Surrogate-model predictions

P6/mmm TiB2(10-11) on F-43m TiNiSn(110) by estimated r²SCAN+rVV10 (remark: this method failed a lab check: work of separation) => work of separation 3.42 J/m²
film of Pt3Sn(111) on MgB-terminated MgB2(10−14) (aluminium diboride structure) by estimated r²SCAN+rVV10 (remark: this method has passed no lab check, and failed one on pairs that react) => work of separation 2.94 J/m²
hexagonal Er(10-10)/trigonal SrMg2Sb2(10-11) junction by estimated r²SCAN+rVV10 (remark: this method failed a lab check: work of separation) => work of separation 1.31 J/m²
rhombohedral KTbS2(10-14)/tetragonal BiOF(001) junction by estimated r²SCAN+rVV10 => work of separation 0.51 J/m²
cubic Co(100)/cubic Al(110) junction by estimated r²SCAN+rVV10 => work of separation 3.9 J/m²
P63/mmc Ru(10-10) on I-42m Cu2CdSiTe4(001) by estimated r²SCAN+rVV10 (remark: this method failed a lab check: work of separation) => work of separation 2.09 J/m²
hexagonal Ti2GaC(0001)/cubic TiW(111) [bcc (111)] junction by estimated r²SCAN+rVV10 => work of separation 4.36 J/m²
film of Li(110) on CaSnO3(001) (orthorhombic perovskite structure) by estimated r²SCAN+rVV10 (remark: this method failed a lab check: a work of adhesion's change between two substrates) => work of separation 3.05 J/m²
rhombohedral Ge4As2Te7(0001)/rhombohedral YI3(0001) junction by estimated r²SCAN+rVV10 => work of separation 0.22 J/m²
film of Pb(111) on TaN-terminated TaN(10−11) (tungsten carbide structure) by estimated r²SCAN+rVV10 (remark: this method has passed no lab check, and failed one on pairs that react) => work of separation 1.64 J/m²
tetragonal RbAlF4(001)/cubic Y2Ti2O7(100) junction by estimated r²SCAN+rVV10 => work of separation 0.23 J/m²
tetragonal CuMnAs(001)/trigonal Ti2O(10-10) junction by estimated r²SCAN+rVV10 => work of separation 3.82 J/m²